Machine-learning estimates, not calculations

{"formula": "cubic yttrium(III) oxide", "sg": "Ia-3", "case": "defect pair of Y-site P and interstitial Li", "xc": "ML-HSE06", "remark": "shallow levels aren't counted", "trap level Et − Ev (−/3−) [eV]": 4.94}
{"formula": "A-lanthanum(III) oxide", "case": "defect pair of O-site P and La-site Ta", "xc": "ML-estimated HSE06", "remark": "shallow levels aren't counted", "trap level Et − Ev (5+/3+) [eV]": 2.17}
{"formula": "zinc-blende SiGe", "case": "defect pair of Ge-site N and Ge-site P, alloy with ordered site occupancy", "xc": "ML-estimated HSE06", "remark": "shallow levels aren't counted", "trap level Et − Ev (2+/+) [eV]": 0}
{"formula": "zinc-blende GaAs", "sg": "F-43m", "case": "Zn on Ga's site next to interstitial Mn", "xc": "ML-predicted HSE06", "remark": "shallow levels aren't counted", "trap level Et − Ev (0/−) [eV]": 1.23}
{"formula": "beta-gallia", "sg": "C2/m", "case": "defect pair of Ga-site Fe and Ga-site Ti", "xc": "ML-predicted HSE06", "remark": "shallow levels aren't counted", "trap level Et − Ev (+/0) [eV]": 3.28}
{"formula": "α-aluminium oxide", "case": "defect pair of O-site C and Al-site Cu", "xc": "ML-HSE06", "remark": "shallow levels aren't counted", "trap level Et − Ev (−/2−) [eV]": 4.2}
{"formula": "ferroelectric orthorhombic hafnium dioxide", "case": "defect pair of Hf-site Lu and interstitial Cu", "xc": "ML-estimated HSE06", "remark": "shallow levels aren't counted", "trap level Et − Ev (0/2−) [eV]": 5.05}
{"formula": "zinc-blende ZnSe", "case": "defect pair of Se-site O and interstitial Ni", "xc": "ML-predicted HSE06", "remark": "shallow levels aren't counted", "trap level Et − Ev (+/0) [eV]": 1}
{"formula": "wurtzite BeO", "sg": "P63mc", "case": "Na on Be's site next to a vacancy of Be", "xc": "ML-estimated HSE06", "remark": "shallow levels aren't counted", "trap level Et − Ev (2+/+) [eV]": 0.14}
{"formula": "beta-Si3N4", "sg": "P63/m", "case": "C on N's site next to interstitial K", "xc": "surrogate HSE06", "remark": "shallow levels aren't counted", "trap level Et − Ev (+/0) [eV]": 1.28}
{"formula": "monoclinic HZO", "sg": "Pc", "case": "defect pair of a Zr monovacancy and interstitial K, alloy with ordered site occupancy", "xc": "ML-estimated HSE06", "remark": "shallow levels aren't counted", "trap level Et − Ev (−/3−) [eV]": 1.78}
{"formula": "monoclinic IGZO", "sg": "P2/m", "case": "defect pair of In-site Li and Zn-site P, alloy with ordered site occupancy", "xc": "ML-HSE06", "remark": "shallow levels aren't counted", "trap level Et − Ev (2+/+) [eV]": 0.29}
{"formula": "tetragonal strontium titanium oxide", "case": "defect pair of O-site Cl and Ti-site In", "xc": "ML-estimated HSE06", "remark": "shallow levels aren't counted", "trap level Et − Ev (+/0) [eV]": 0.47}
{"formula": "w-aluminum nitride", "case": "defect pair of Al-site Be and a native N interstitial", "xc": "estimated HSE06", "remark": "shallow levels aren't counted", "trap level Et − Ev (+/0) [eV]": 1.36}
{"formula": "orthorhombic disilicon dinitride oxide", "sg": "Cmc2_1", "case": "defect pair of Si-site Ti and a Si monovacancy", "xc": "ML-HSE06", "remark": "shallow levels aren't counted", "trap level Et − Ev (0/−) [eV]": 2.57}
{"formula": "quartz (silicon dioxide)", "sg": "P3_221", "case": "defect pair of Si-site Mg and a native O interstitial", "xc": "ML-estimated HSE06", "remark": "shallow levels aren't counted", "trap level Et − Ev (0/−) [eV]": 2.66}
{"formula": "diamond-cubic Ge", "sg": "Fd-3m", "case": "Sn on Ge's site next to interstitial F", "xc": "ML-HSE06", "remark": "shallow levels aren't counted", "trap level Et − Ev (+/−) [eV]": 0.12}
{"formula": "4H-silicon carbide", "case": "defect pair of C-site Mg and Si-site P", "xc": "estimated HSE06", "remark": "shallow levels aren't counted", "trap level Et − Ev (+/0) [eV]": 1.04}
{"formula": "rutile germanium oxide", "sg": "P4_2/mnm", "case": "defect pair of Ge-site Sc and Ge-site Sn", "xc": "ML-HSE06", "remark": "shallow levels aren't counted", "trap level Et − Ev (+/0) [eV]": 0.15}
{"formula": "rhombohedral lanthanum aluminum oxide", "case": "defect pair of La-site P and an Al monovacancy", "xc": "ML-estimated HSE06", "remark": "shallow levels aren't counted", "trap level Et − Ev (−/3−) [eV]": 3.64}
{"formula": "monoclinic zirconium oxide", "sg": "P2_1/c", "case": "defect pair of Zr-site Ca and Zr-site W", "xc": "ML-predicted HSE06", "remark": "shallow levels aren't counted", "trap level Et − Ev (2+/0) [eV]": 0.88}
{"formula": "2H-WS2", "sg": "P63/mmc", "case": "Zn on W's site next to interstitial Mn", "xc": "ML-HSE06", "remark": "shallow levels aren't counted", "trap level Et − Ev (−/2−) [eV]": 1.48}
{"formula": "zinc-blende ZnS", "case": "defect pair of Zn-site Mn and Zn-site Sc", "xc": "estimated HSE06", "remark": "shallow levels aren't counted", "trap level Et − Ev (+/0) [eV]": 2.18}
{"formula": "cubic boron nitride", "sg": "F-43m", "case": "defect pair of B-site W and B-site Zr", "xc": "ML-HSE06", "remark": "shallow levels aren't counted", "trap level Et − Ev (3+/2+) [eV]": 1.72}
{"formula": "bixbyite indium sesquioxide", "sg": "Ia-3", "case": "defect pair of In-site B and In-site Be", "xc": "ML-estimated HSE06", "remark": "shallow levels aren't counted", "trap level Et − Ev (2+/+) [eV]": 0.58}
{"formula": "wurtzite zinc(II) oxide", "sg": "P6_3mc", "case": "defect pair of a native Zn interstitial and a native Zn interstitial", "xc": "estimated HSE06", "remark": "shallow levels aren't counted", "trap level Et − Ev (4+/2+) [eV]": 1.99}
{"formula": "CuAu-I ordered InGaAs2", "case": "defect pair of In-site Hf and In-site Re, alloy with ordered site occupancy", "xc": "ML-predicted HSE06", "remark": "shallow levels aren't counted", "trap level Et − Ev (2+/+) [eV]": 0.27}
{"formula": "ZnTe", "sg": "F-43m", "case": "Cl on Te's site next to Y on Zn's site", "xc": "ML-predicted HSE06", "remark": "shallow levels aren't counted", "trap level Et − Ev (2+/0) [eV]": 1.34}
{"formula": "wurtzite GaN", "sg": "P63mc", "case": "Al on Ga's site next to Br on N's site", "xc": "ML-predicted HSE06", "remark": "shallow levels aren't counted", "trap level Et − Ev (2+/0) [eV]": 2.86}
{"formula": "zinc-blende AlAs", "sg": "F-43m", "case": "Ba on Al's site next to N on As's site", "xc": "ML-HSE06", "remark": "shallow levels aren't counted", "trap level Et − Ev (+/0) [eV]": 0.42}
{"formula": "cuprite (dicopper oxide)", "case": "defect pair of Cu-site Ba and Cu-site Y", "xc": "estimated HSE06", "remark": "shallow levels aren't counted", "trap level Et − Ev (2+/+) [eV]": 1.04}